# Properties predicted by machine learning for materials that may not exist (not first-principles results)

ML-r²SCAN+rVV10 run on rhombohedral Bi2Se3(0001)/cubic KZnF3(100) junction (remark: this method failed a lab check) finished: ideal work of separation = 0.34 J m⁻²